- Te<sub>0.59</sub>Se<sub>0.36</sub>Ga<sub>0.05</sub> glass: ML-r2SCAN+rVV10 (remark: a learned potential made the glass) volumetric mass density 5.3 g cm⁻³
- Nb<sub>3</sub>Ga on top of ZnSe(001): ML-r2SCAN with HSE06 band edges (remark: this method failed a lab check) n-type barrier height 1.2 eV
- In5 Te7 Y2 [C2, monoclinic]: ML-r2SCAN+rVV10 formation enthalpy -0.8 eV/atom
- K1 Li1 Pa1 S3 [Cmcm, orthorhombic]: ML-DFT-r2SCAN bulk modulus B 33 GPa
- RuAl(110)/CaTiO<sub>3</sub>(001) (orthorhombic perovskite structure) interface: ML-r2SCAN+rVV10 with HSE06 band edges n-type barrier height 0.2 eV
- MgGa2PdRh2Au [P4/mmm]: ML-DFT-r2SCAN estimated band gap 0.0 eV
- crystalline Ta<sub>3</sub>ScN<sub>4</sub> on a-HfO<sub>2</sub>: ML-DFT-r2SCAN (remark: a learned potential made the glass) unrelaxed work of adhesion 1.6 J/m2
- crystalline MgNb on a-HfO<sub>2</sub>, interfacial oxygen 7 nm⁻²: ML-DFT-r2SCAN (remark: a learned potential made the glass; this method failed a lab check) effective work function (EWF) 3.4 eV
- Co(0001)–1L Bi<sub>2</sub>Se<sub>3</sub> interface: ML-r2SCAN+rVV10 with HSE06 band edges (remark: this method failed a lab check) n-type barrier height -0.8 eV
- Ti<sub>4</sub>P<sub>3</sub> on top of 3C-SiC(100): ML-DFT-r2SCAN energy per unit interface area 2.2 J/m2
- Hf2 In2 Mo3 Os20 Sc10 Ti3 [Immm, orthorhombic]: ML-DFT-r2SCAN estimated band gap 0.0 eV
- Ga3 Ni1 Zr3(100) [C2/m, monoclinic]: ML-DFT-r2SCAN E<sub>vac</sub> − E<sub>F</sub> 3.6 eV